The numbers that follow are not calculations or measurements: all are machine-learned estimates of what the specified method would give. Some random noise has been added.

Density functional theory with ML-predicted r2SCAN puts the dopant segregation energy (best interface site relative to the semiconductor interior, negative if the interface is preferred) for substitutional As on the Ge site at the Ge(001) face beneath a layer of Y5Si3 (remark: an idealized interface) at -1.85 eV.
ML-predicted r2SCAN+rVV10 separation energy per unit area (after relaxation, impurity kept on the side that minimizes the energy) for the Pt(111)/rhombohedral oxyfluoride-type YOF(0001) junction incorporating H at a coverage of 0.23 ML (remark: this method failed a lab check: a work of adhesion's change between two substrates): 0.5 J/m².
The entry for an interstitial H atom in the interfacial region of ScNiSi/Si(001) (remark: an idealized interface) records the ML-predicted r2SCAN segregation energy (minimum dopant energy over interface sites minus its energy within the semiconductor) as about -0.73 eV.
The ML-predicted r2SCAN+rVV10 prediction for the interfacial work of separation (both surfaces relaxed, impurity retained by the one that binds it more strongly) of AgMg(110) on TiSi-ended Ti5Si3(10-11) (Mn5Si3 structure) with 9.0 atoms/nm² of N where the two meet (remark: this method has passed no lab check, and failed one on pairs that react) is about 1.4 J/m².
Turning to Hf3Si2 on Si(111) with one Ni atom in an interstitial position at the interface (remark: an idealized interface), the ML-predicted r2SCAN segregation energy (final minus initial energy as the dopant leaves the semiconductor interior for the best interface site) amounts to -1.6 eV.
Property: dopant segregation energy; system: one W atom in an interstitial position at the junction of YB2 and Ge(001) (remark: an idealized interface); ML-predicted r2SCAN value: -3.00 eV.
Within the ML-predicted HSE06 approximation, the neutral-pair binding energy (positive when the pair is more stable than its separate neutral parts) for a defect pair in HfO2 (Pca21) with C on the O sublattice next to one N atom in an interstitial position takes the value about 4.69 eV.
Next is an interface holding an amount of Cl equivalent to 2.14 ML between Bi(0001) and Ta-ended aluminium diboride-type TaB2(0001) (remark: not checked against measurements), where ML-predicted r2SCAN puts the relaxed work of adhesion at 0.0 J/m².
Next is Au at an interstitial site at the interface between amorphous Y0.6B0.4O1.5 and Si(001) (remark: an idealized interface; a learned potential made the glass), where ML-predicted r2SCAN puts the bulk-to-interface transfer energy (dopant energy at the best interface site minus that in the semiconductor) at -1.17 eV.
Result for the Sn(100)/rock salt-type TaN(001) interface after the addition of 6.2e14 O atoms per square centimetre (remark: not checked against measurements), ML-predicted r2SCAN level, relaxed interfacial work of separation: about 0.3 J/m2.
Evaluating the binding energy (drop in energy from two distant neutral defects to one neutral pair) for interstitial S captured by the V_Ti defect in rutile TiO2 with ML-predicted HSE06 gives 7.4 eV.
Q: What is the ML-predicted HSE06 pair binding energy for a complex of one Te atom in place of a host O atom and the W_i defect at nearest-neighbour separation in SrTiO3 (remark: all defects neutral)? A: 0.8 eV.
ML-predicted r2SCAN+rVV10 predicts the relaxed separation work (lower of the values for leaving the impurity on the film or on the substrate) for an overlayer of Cd(0001) on CoSi(110) (FeSi structure) with F at an areal density of 8.6 nm^-2 at the buried interface (remark: this method has passed no lab check, and failed one on pairs that react) to be 0.59 J/m2.
For reference, the ML-predicted r2SCAN interfacial segregation energy for the Hf_i defect located at the Si(001)/amorphous AlO1.29N0.14 boundary (remark: an idealized interface; a learned potential made the glass) is -0.33 eV.
Going by ML-predicted r2SCAN, the relaxed work of separation for a layer of Ag(001) on a substrate of anti-anatase-type Mo2N(001) with 9.7 atoms/nm² of Si sandwiched between them (remark: not checked against measurements) should be about 1.31 J/m2.
Turning to an extra Sc atom between lattice sites paired with the Zr interstitial at nearest-neighbour distance in anatase TiO2, the ML-predicted HSE06 pair stabilization energy (energy saved by combining two neutral defects into a neutral complex) amounts to -0.61 eV.
The ML-predicted r2SCAN+rVV10 value of the relaxed separation work (lower of the values for leaving the impurity on the film or on the substrate) for Pt(001) deposited over 5.6 P atoms per square nanometre on Li-ended LiAlO2(101) (γ-LiAlO2 structure) (remark: this method failed a lab check: a work of adhesion's change between two substrates) is about 1.0 J/m².
The table lists the ML-predicted HSE06 defect-pair binding energy for a single F interstitial directly beside a single O atom replacing Si in SiGe, ordered as zinc blende (the real alloy is random) (remark: all defects neutral) as 1.6 eV.
